# Neural-network predictions for known or invented materials

1. SnS(100) deposited on Ga2Se3(010): ML-r2SCAN+rVV10 interfacial dipole energy -0.60 eV
2. PrAlO3(10-14) deposited on Ag2BaSnS4(001): ML-r2SCAN+rVV10 interfacial dipole energy -0.07 eV
3. Ag3PSe4(010) deposited on SrCaGe(001): ML-r2SCAN+rVV10 interfacial dipole energy 2.24 eV
4. Co2FeSi(110) deposited on SrTiO3(110), fit 2: ML-r2SCAN+rVV10 interfacial dipole energy 0.98 eV
5. La2SiO5(100) deposited on CuGaS2(101): ML-r2SCAN+rVV10 interfacial dipole energy -1.81 eV
6. ZnCN2(110) deposited on Sc2O3(110): ML-r2SCAN+rVV10 interfacial dipole energy 1.78 eV
7. KMgF3(100) deposited on SrGa4O7(110): ML-r2SCAN+rVV10 interfacial dipole energy -0.23 eV
8. cubic LaAlO3(110) deposited on Te3SeO8(001): ML-r2SCAN+rVV10 interfacial dipole energy 0.52 eV
9. P4/nmm AgLaOS(001) on Fd-3m ZnAl2O4(110): ML-r2SCAN+rVV10 interfacial dipole energy -0.76 eV
10. Ama2 Sr2SnS4(010) on Pm-3m Ca3SnO(110): ML-r2SCAN+rVV10 interfacial dipole energy 0.34 eV
11. CsF(100) deposited on Si(110), fit 4: ML-r2SCAN+rVV10 interfacial dipole energy -1.89 eV
12. RuIn3(100) deposited on trigonal SiO2(10-10), fit 3: ML-r2SCAN+rVV10 interfacial dipole energy -2.21 eV
13. MgBr2(0001) deposited on Li2ZrF6(10-11), fit 4: ML-r2SCAN+rVV10 interfacial dipole energy 0.03 eV
14. P-3m1 Ag2F(01-11) on P63/mmc BaNiO3(10-10): ML-r2SCAN+rVV10 interfacial dipole energy 1.68 eV
15. R-3c GaF3(10-14) on P4/mmm Ca3BN3(110): ML-r2SCAN+rVV10 interfacial dipole energy 3.65 eV
16. Co2Si(101) deposited on AgAuF4(100): ML-r2SCAN+rVV10 interfacial dipole energy -1.62 eV